# Values estimated by a neural network for possibly hypothetical materials

ML-r2SCAN+rVV10 run on K2Mn3S4 [Ibam, orthorhombic], absolute temperature 300 K finished: thermal diffusivity α (lattice only) = 0.9 mm²/s
ML-r2SCAN meta-GGA run on DyLaO2Te [I4mm, tetragonal], absolute temperature 300 K finished: thermal diffusivity α (lattice only) = 3.0 mm²/s
ML-r2SCAN+rVV10 run on Pd3Rb2Se4 [Fmmm, orthorhombic], absolute temperature 300 K finished: thermal diffusivity α (lattice only) = 0.9 mm²/s
ML-r2SCAN+U run on BaO4Ti2 [Cmcm, orthorhombic], absolute temperature 300 K finished: thermal diffusivity α (lattice only) = 2.4 mm²/s
ML-r2SCAN meta-GGA run on spinel O4V2Zn, absolute temperature 300 K finished: thermal diffusivity α (lattice only) = 11 mm²/s
ML-r2SCAN+rVV10 run on MnPt3S4Se4 [P1, triclinic], absolute temperature 300 K finished: thermal diffusivity α (lattice only) = 11 mm²/s
ML-r2SCAN+rVV10 run on In2Te3Se2 [Cm], at 300 K finished: thermal diffusivity α (lattice only) = 1.4 mm²/s
ML-r2SCAN meta-GGA run on Cu2MgS4Sn [P3_121, trigonal], absolute temperature 300 K finished: thermal diffusivity α (lattice only) = 2.0 mm²/s
ML-r2SCAN meta-GGA run on O8SnZn4 [C2/m, monoclinic], absolute temperature 300 K finished: thermal diffusivity α (lattice only) = 2.1 mm²/s
ML-r2SCAN meta-GGA run on AsRhTi [F-43m, cubic], absolute temperature 300 K finished: thermal diffusivity α (lattice only) = 13 mm²/s
ML-r2SCAN meta-GGA run on CaGeO6W [P-31c, trigonal], absolute temperature 300 K finished: thermal diffusivity α (lattice only) = 2.1 mm²/s
ML-r2SCAN+U run on F5Nb3O2 [Immm, orthorhombic], absolute temperature 300 K finished: thermal diffusivity α (lattice only) = 5 mm²/s
ML-r2SCAN+rVV10 run on As8Ba3Ge4Sr [P1, triclinic], absolute temperature 300 K finished: thermal diffusivity α (lattice only) = 0.6 mm²/s
ML-r2SCAN meta-GGA run on Ba3N4O9Si6 [P3, trigonal], absolute temperature 300 K finished: thermal diffusivity α (lattice only) = 1.7 mm²/s
ML-r2SCAN meta-GGA run on In2O12W3 [Pbcn, orthorhombic], absolute temperature 300 K finished: thermal diffusivity α (lattice only) = 1.0 mm²/s
ML-r2SCAN meta-GGA run on Sr2Ca2O4S [Pnma], at 300 K finished: thermal diffusivity α (lattice only) = 1.3 mm²/s
ML-r2SCAN meta-GGA run on BeS2Zn [Pna2_1, orthorhombic], absolute temperature 300 K finished: thermal diffusivity α (lattice only) = 9 mm²/s
ML-r2SCAN meta-GGA run on ZrSi2O6 [C2/c], at 300 K finished: thermal diffusivity α (lattice only) = 4 mm²/s
ML-r2SCAN meta-GGA run on CdHgMgS4Zn [P6_3, hexagonal], absolute temperature 300 K finished: thermal diffusivity α (lattice only) = 1.3 mm²/s
ML-r2SCAN meta-GGA run on Mg4O9Sb2 [P-3c1, trigonal], absolute temperature 300 K finished: thermal diffusivity α (lattice only) = 4 mm²/s
ML-r2SCAN meta-GGA run on ZnBeO2 [Pm], at 300 K finished: thermal diffusivity α (lattice only) = 9 mm²/s
ML-r2SCAN meta-GGA run on AgAsO6Se [P312, trigonal], absolute temperature 300 K finished: thermal diffusivity α (lattice only) = 2.6 mm²/s
ML-r2SCAN meta-GGA run on S8SiY4 [C2/m, monoclinic], absolute temperature 300 K finished: thermal diffusivity α (lattice only) = 1.3 mm²/s
ML-r2SCAN meta-GGA run on Ca2OS [I-42d], at 300 K finished: thermal diffusivity α (lattice only) = 4 mm²/s